Machine-learning estimates, not calculations

formula  functional  remark  interfacial work of separation [J/m^2]
P6/mmm BaAg5(10-10) on Pm-3m NbO(100)  ML-predicted r2SCAN+rVV10  -  2.13
hexagonal Dy(10-10) on tetragonal FePt(001)  ML-predicted r2SCAN+rVV10  -  3.8
rhombohedral KHoS2(10-14) on tetragonal InGaSb2(112) [zincblende (110)]  ML-predicted r2SCAN+rVV10  -  0.5
Ni2Si(100) (Co2Si structure) with a TiAl(101) overlayer  ML-predicted r2SCAN+rVV10  this method has passed no lab check, and failed one on pairs that react  3.71
hexagonal Co(10-11) on cubic Fe(100)  ML-predicted r2SCAN+rVV10  -  4.62
cubic ZrRh3(110) on hexagonal Zr(10-11)  ML-predicted r2SCAN+rVV10  -  5.32
CsCl-type YbPd(110) on B1 CdO(100)  ML-predicted r2SCAN+rVV10  this method failed a lab check: work of separation  1.96
P6/mmm YSi2(10-11) on Cmcm CrB(010)  ML-predicted r2SCAN+rVV10  -  3.57
cubic TiW(110) [bcc (110)] on cubic ZrN(100)  ML-predicted r2SCAN+rVV10  -  2.7
tetragonal PbClF(001) on cubic HgF2(100)  ML-predicted r2SCAN+rVV10  -  0.83
P4/mmm PdHg(101) on R3m InSe(0001)  ML-predicted r2SCAN+rVV10  this method failed a lab check: work of separation  0.57
hexagonal Ru(10-10) on hexagonal Mg(0001)  ML-predicted r2SCAN+rVV10  -  3.43
cubic MgS(100) on tetragonal ZnGeP2(110)  ML-predicted r2SCAN+rVV10  -  0.59
tetragonal NdOBr(001) on orthorhombic FeSe2(101)  ML-predicted r2SCAN+rVV10  -  0.48
B2 TbZn(110) on tetragonal Ir3Si(001)  ML-predicted r2SCAN+rVV10  -  4.46
tetragonal CoPt(100) on hexagonal MoC(11-20)  ML-predicted r2SCAN+rVV10  -  3.92